Machine-learning estimates, not calculations

| crystal | functional | ideal work of separation (W_sep) [J/m^2] |
|---|---|---|
| SrZrN2(10-14) (R-3m) grown on strontium fluoride (110) (Fm-3m) | ML-r2SCAN+rVV10 | 0.6 |
| silver gallium sulfide (101) (I-42d) grown on strontium zirconate (001) (Pnma) | ML-r2SCAN+rVV10 | 1.2 |